Estimated by a model fitted to DFT

compound  theory  remark  work of separation [J/m²]
film of cubic YSe(100) on chalcopyrite MgGeP₂(110)  estimated r²SCAN+rVV10  this method failed a lab check: work of separation  1.39
film of tetragonal TaO₂(101) on tetragonal SnO₂(101)  estimated r²SCAN+rVV10  this method failed a lab check: work of separation  3.81
P63/mcm Zr5Si3(10-10) on Pnma NdGaO3(100)  estimated r²SCAN+rVV10  this method failed a lab check: work of separation  3
P63/mmc Ti3Al(20-21) on Fm-3m Ag(111)  estimated r²SCAN+rVV10  -  2.94
film of orthorhombic Nb₂B₃(010) on orthorhombic NbB(010)  estimated r²SCAN+rVV10  -  7.11
film of CsCl-type YbPd(111) on β′-NbRu(111)  estimated r²SCAN+rVV10  -  3.33
film of cubic Pd₁₃Te₃(111) on hexagonal Be(0001)  estimated r²SCAN+rVV10  -  3.43
Cmcm Pd3S(001) on Fm-3m LiCl(100)  estimated r²SCAN+rVV10  this method failed a lab check: work of separation  0.65
R-3m Y2C(0001) on P3121 IrGe4(0001)  estimated r²SCAN+rVV10  -  3.22
film of tetragonal CuAu(110) on orthorhombic ScGe(010)  estimated r²SCAN+rVV10  -  2.29
film of hcp Lu(101̄0) on fcc Au(110)  estimated r²SCAN+rVV10  -  4.07
Fe(110) on C-terminated Ti₃AlC(001)  estimated r²SCAN+rVV10  this method has passed no lab check, and failed one on pairs that react  4.01
P6/mmm ThNi2(10-11) on I4/mmm TiAl3(101)  estimated r²SCAN+rVV10  -  3.25
film of orthorhombic ScGe(010) on cubic YbHg(100)  estimated r²SCAN+rVV10  -  1.84
film of rhombohedral KDyS₂(101̄4) on monoclinic BiSe₂(100)  estimated r²SCAN+rVV10  -  0.56
Fm-3m Co2MnSi(110) on I4/mmm Pt2Si(101)  estimated r²SCAN+rVV10  -  3.16
film of CaCu5-type ThIr₅(0001) on trigonal SrGeTeO₆(112̄0)  estimated r²SCAN+rVV10  this method failed a lab check: work of separation  2.88
Zn(0001) on Sr₂TiO₄(001)  estimated r²SCAN+rVV10  this method failed a lab check: a work of adhesion's change between two substrates  0.8
film of trigonal NiTe₂(0001) on β-YSF(0001)  estimated r²SCAN+rVV10  this method failed a lab check: work of separation  0.29
film of AlB2-type YSi₂(101̄0) on orthorhombic La₃TaO₇(001)  estimated r²SCAN+rVV10  this method failed a lab check: work of separation  1.06
Ti(0001) on B-terminated MgB₂(0001)  estimated r²SCAN+rVV10  this method has passed no lab check, and failed one on pairs that react  8.05
film of tetragonal Ga₂Te₅(100) on rhombohedral Sr₂NI(0001)  estimated r²SCAN+rVV10  -  0.52
film of cubic PtSn₂(111) on monoclinic Ga₂Se₃(010)  estimated r²SCAN+rVV10  this method failed a lab check: work of separation  0.64
film of orthorhombic Nb₂B₃(111) on cubic Yb(111)  estimated r²SCAN+rVV10  -  2.43